Mg$_{10}$Se$_7$N$_2$ (P3m1); ML-DFT (r2SCAN); electronic permittivity by r2SCAN 4.77